Cl₄Na₂Pb (Cmmm)
functional: ML-HSEsol
formation energy: -1.69 eV per atom

Cu₂GaPbSe₂Te₂ (C2)
functional: ML-DFT-r2SCAN
formation energy: -0.33 eV per atom

Ge₄Se₅ (P3̄)
functional: ML-DFT-r2SCAN
formation energy: -0.24 eV per atom

C29H28O4 (I-4)
functional: ML-r²SCAN+rVV10
formation energy: -0.12 eV per atom

As₄Cd₂Hg₃Mg₆P₆ (Pm)
functional: ML-r²SCANh
formation energy: -0.39 eV per atom

Cu₂Pt₅Zr (I4/mmm)
functional: ML-DFT-r2SCAN
formation energy: -0.62 eV per atom

AuBa₃Sr (Cm)
functional: ML-DFT-r2SCAN
formation energy: -0.34 eV per atom

GeIr₃Zr₂ (R3̄m)
functional: ML-DFT-r2SCAN
formation energy: -0.84 eV per atom